Output of a DFT surrogate for materials that may not exist:

## (101) monoclinic AlBeZnHgNaTe5 surface (No. 5)
ML-r²SCAN+rVV10 results
IP: 5.35 eV

## monoclinic NpSr2Tl3S6 (No. 12)
ML-HSE06 results
predicted electronic band gap: 1.20 eV

## (001) tetragonal Ag6InCrS8 surface (No. 121)
ML-r2SCAN results
surface energy γ: 0.31 J/m^2

## monolayer phosphorene on HfN(100)
ML-r²SCAN+rVV10 with HSE06 band edges results
remark: this method failed a lab check
n-type Schottky barrier height: 0.20 eV